Estimated by a model fitted to DFT

Q: What does ML-HSE06 give for an interstitial C atom in the first coordination shell of the Cu-on-Ga substitution in zinc-blende GaAs [F-43m]?
A: The pair binding energy (Cu_Ga(-2) + C_i(0) → Cu_Ga–C_i(-2)) is 0.47 eV.

Q: What does estimated r2SCAN give for Mn(i) with charge +4 in Ga2O3 [C2/m] (β-phase)?
A: The activation energy for migration is 1.42 eV.

Task: estimate the ML-predicted HSE06 result for one Al atom in place of a host C atom adjacent to a single Ni interstitial in diamond.
Answer: stabilization energy of the pair in Al_C(0) + Ni_i(+1) → Al_C–Ni_i(+1) 1.96 eV

Q: What does ML-estimated HSE06 give for the 1NN complex of Lu on the In sublattice with the S_O substitutional defect in InGaZnO4 [P2/m] (an ordered alloy)?
A: The binding energy (positive if they attract) (between neutral defects) is -0.13 eV.

Q: What does ML-r2SCAN give for carbon migration by the vacancy mechanism in SiO2 [P3221] (α-quartz, on O's site, paired with a vacancy of O, charge +2)?
A: The migration energy is 3.38 eV.

Task: estimate the ML-estimated HSE06 result for the Zr interstitial in the +4 charge state in ZnS (zinc-blende).
Answer: long-range migration barrier 1.9 eV

Q: What does ML-predicted HSE06 give for Ge in place of one Ga atom next to a Zr atom occupying a Ga site in zinc-blende GaSb (remark: shallow levels aren't counted)?
A: The transition level above valence band (+2/0) is 0.73 eV.

Task: estimate the ML-HSE06 result for the B_Hf-O_i pair in m-HfO2.
Answer: binding energy in the neutral charge state 1.45 eV

Task: estimate the ML-HSE06 result for P on Zr's site next to a vacancy of Hf in Hf0.5Zr0.5O2 in hafnia's polar orthorhombic form, with Hf and Zr in alternate (001) planes (remark: shallow levels aren't counted).
Answer: ε(-5/-7) − E_V 5.54 eV

Q: What does estimated r2SCAN give for vacancy-mediated C_N (V_N partner) with charge 0 in Si3N4 [P63/m] (β-phase)?
A: The migration energy is 5.04 eV.

Q: What does ML-predicted r2SCAN give for the interstitial Mo atom with charge +4 in cuprite Cu2O?
A: The kinetic barrier to long-range diffusion is 1.09 eV.

Q: What does ML-estimated HSE06 give for N on As's site next to interstitial O in zinc-blende AlAs?
A: The binding energy (Fermi level at mid-gap) is 0.56 eV.

Q: What does surrogate HSE06 give for the Ag_Si-Cl_i complex in diamond cubic Si?
A: The association energy for Ag_Si(-1) + Cl_i(0) → Ag_Si–Cl_i(-1) is 1.45 eV.

Q: What does estimated HSE06 give for Be replacing a Hf atom paired with substitutional Mo on the Hf sublattice in hafnon (HfSiO4)?
A: The neutral complex dissociation energy is 4.83 eV.

Q: What does surrogate HSE06 give for C replacing a Be atom paired with the O vacancy in bromellite (BeO)?
A: The binding energy (positive if they attract) (C_Be(-2) + v_O(-1) → C_Be–v_O(-3)) is 3.8 eV.

Task: estimate the surrogate HSE06 result for beryllium in place of one aluminum atom paired with silicon substituting for aluminum in α-Al2O3.
Answer: energy lowering upon pairing, Be_Al(-1) + Si_Al(+1) → Be_Al–Si_Al(0) 0.64 eV